Values estimated by a neural network for real and hypothetical materials (not simulated directly)

[ML-r²SCAN] monoclinic Sr₂₁Ca₂Tl₄Cl₆F₄₄ (Pm): square of the largest thickness-shear coupling factor k = 1 %
[ML-r²SCAN] monoclinic Mg₂VO₃(TaO₄) (Cm): square of the largest thickness-shear coupling factor k = 17 %
[ML-r²SCAN] tetragonal Cu₆TaVSe₈ (P4̄m2): square of the largest thickness-shear coupling factor k = 1 %
[ML-r²SCAN+rVV10 and r²SCAN] tetragonal BeCdZn₂Se₄ (I4̄2m): square of the largest thickness-shear coupling factor k = 0 %
[ML-r²SCAN+U+rVV10 and HSE06] VMo2OF12 (Pnn2): square of the largest thickness-shear coupling factor k = 1 %
[ML-r²SCAN+U and HSE06] rhombohedral Mn₃Sc₇O₁₃Br (R3c): square of the largest thickness-shear coupling factor k = 1 %
[ML-r²SCAN+U and HSE06] triclinic Mn₂AlCrO₆ (P1): square of the largest thickness-shear coupling factor k = 5 %
[ML-r²SCAN+rVV10 and r²SCAN] monoclinic AgZnInSe₃ (Cm): square of the largest thickness-shear coupling factor k = 2 %